# Predictions of a model fitted to DFT for possibly hypothetical materials (not first-principles results)

When tetragonal HgZr(AsO<sub>4</sub>)<sub>2</sub> (space group I-4m2) is calculated with ML-r2SCAN, the E<sub>coh</sub> is 4.65 eV per atom.
When tetragonal ScTa<sub>2</sub>AlGe<sub>2</sub>O<sub>12</sub> (space group P4<sub>2</sub>nm) (T/K = 300) is calculated with ML-r2SCAN, the median group speed of heat-conducting phonon modes is 3.60 km s⁻¹.
When triclinic C<sub>4</sub>H<sub>14</sub>N<sub>2</sub>O<sub>7</sub>S<sub>2</sub>Mg (space group P-1) is calculated with ML-r²SCAN+rVV10, the Pugh ratio (K/G) is 2.15.
We ran ML-LDA on ZrNb3C4 (space group I4/mmm) and found that its D(E<sub>F</sub>) is 0.333 per eV per atom.